* Cu₆CdBi [P6̄m2, #187]: ML-DFT (PBEsol) estimated bandgap energy 0.00 eV